# Approximate values from a learned model for materials that may not exist

[ML-r²SCAN] Fe8 La1 Ni2 [C2/m]: formation energy = 0.02 eV per atom